Surrogate-model predictions

Formula & Space group & Case & Theory & Result \\
\hline
alpha-SnO & P4/nmm, #129 & C substituting for O adjacent to Hf substituting for Sn & ML-predicted HSE06 & association energy for C$_{O}^{••••}$ + Hf$_{Sn}^{×}$ → (C$_{O}$-Hf$_{Sn}$)$^{••••}$ (energy cost of separating the pair) 0.33 eV \\
rutile SnO2 & P42/mnm & Nb on Sn's site next to Si on Sn's site & surrogate HSE06 & association energy for neutral defects (energy cost of separating the pair) 0.23 eV \\